## Fe₆AlTa₄SmSb₂ [P2₁], vacant Fe site, at the chemical potential limit most favorable to the defect
ML-r2SCAN with HSE06 band edges results
remark: further charges may be stable
E_form (EF at midgap): 1.42 eV

## Li2WS4 [I-42m], Cl on S's site, in the growth that favours it most
ML-r2SCAN+rVV10 with HSE06 band edges results
remark: further charges may be stable
E_form (EF at midgap): 1.25 eV

## Ca₁₀P₆O₂₄Te [P3̄], F in an interstitial position
an ML model of the study of a defect (r2SCAN, against HSE06's band edges) results
remark: further charges may be stable
defect formation energy (DFE) with EF at the center of the band gap, under defect-favoring growth conditions: 0.51 eV

## KUVO6 [P21/c], Cl on O's site
an ML model of the study of a defect (r2SCAN, against HSE06's band edges) results
remark: further charges may be stable
defect formation energy (DFE) with EF at the center of the band gap, under defect-favoring growth conditions: 0.60 eV

## C12H17N3O2 [P-1], Rh on C's site, in the growth that favours it most
ML-r2SCAN+rVV10 with HSE06 band edges results
remark: further charges may be stable
E_form (EF at midgap): 3.24 eV

## PdP₂O₆ [Pmna], Cl incorporated on the O sublattice, at the chemical potential limit most favorable to the defect
ML-r2SCAN with HSE06 band edges results
remark: further charges may be stable
E_form (EF at midgap): 2.99 eV

## BaLaAuTeSe2 [Cmcm], Cu on La's site, in the growth that favours it most
ML-r2SCAN+rVV10 with HSE06 band edges results
remark: further charges may be stable
E_form (EF at midgap): 1.01 eV

## Hf2ON2 [P1], Ag on O's site, in the growth that favours it most
ML-r2SCAN with HSE06 band edges results
remark: further charges may be stable
E_form (EF at midgap): 3.97 eV

## In3O3(PO4) [R3m], interstitial H, in the growth that favours it most
ML-r2SCAN with HSE06 band edges results
remark: further charges may be stable
E_form (EF at midgap): -0.24 eV

## Al₁₀ZnO₁₆ [R3m], F incorporated on the O sublattice, at the chemical potential limit most favorable to the defect
ML-r2SCAN with HSE06 band edges results
remark: further charges may be stable
E_form (EF at midgap): 0.19 eV

## SnIn₂ZnP₄ [I4̄2m], Zr incorporated on the In sublattice, at the chemical potential limit most favorable to the defect
ML-r2SCAN with HSE06 band edges results
remark: further charges may be stable
E_form (EF at midgap): 1.86 eV

## ZnMgC [F4̄3m], Fe incorporated on the Zn sublattice
an ML model of the study of a defect (r2SCAN, against HSE06's band edges) results
remark: further charges may be stable
defect formation energy (DFE) with EF at the center of the band gap, under defect-favoring growth conditions: 0.88 eV